Surrogate-model predictions

With estimated r2SCAN+rVV10, we obtain for Yb(100)/LaGaO3(001) (remark: this method failed a lab check: work of separation) an interfacial work of separation of 1.78 J/m^2.
With estimated r2SCAN+rVV10, we obtain for CuAl(10-1)/TbVO4(110) (remark: this method failed a lab check: work of separation) an interfacial work of separation of 1.37 J/m^2.